Estimates, from a fitted model

For each compound: ML-estimated band gap E_g [eV]; ML-estimated temperature of fusion [K]; ML-estimated bulk modulus B [GPa]; ML-estimated volume per atom [Å^3]
Hg0.85Cd0.15S = 1.30, 1000, 52, 24.8
In2Sn5PbSe8S2 = 1.01, 940, 34, 26.5
Bi2Te2.95S0.05 = 0.18, 850, 34, 33.6
P0.17GaAs0.83 = 1.63, 1400, 77, 22.2
Na0.4K0.6PS2 = 2.57, 670, 17, 25.0
Na4Ge3Se6 = 2.36, 800, 24, 25.8
Bi0.99Tb0.01SI = 1.56, 830, 23, 30.1
Cs2Rb3ZnBr4I3 = 4.86, 760, 11, 42.0
Li2Ga2SiSe6 = 3.11, 1100, 35, 23.4
Al5YMnO10 = 5.52, 2000, 190, 10.33
Sn0.85Pb0.15Cl2 = 3.69, 540, 27, 26.8
CrB2Br2O11 = 2.70, 560, 21, 13.59
K5.7Tl0.3CdTe4 = 2.34, 1000, 17, 39.0
Cs2ZnI0.6Cl3.4 = 5.45, 740, 13, 35.5
SiAsPt = 0.78, 1400, 160, 16.80
Mg2Te3S0.4O7.6 = 4.09, 1200, 54, 14.56